Rough figures, taken from calculations and perturbed at random

[approximate HSE06] polar orthorhombic HfO2, one La atom in place of a host Hf atom next to the Sc_Hf substitutional defect: pair binding energy at total charge -2 = -0.14 eV